Properties predicted by machine learning for possibly hypothetical materials:

We ran ML-r2SCAN on copper metasilicate (CuSiO3) (P2_1/c) (at 300 K) and found that its ω at 90% κph accumulation is 242 1/cm.
We ran ML-r2SCAN on RaIn2Si2S8 (P-3c1) (at 300 K) and found that its ω at 90% κph accumulation is 133 1/cm.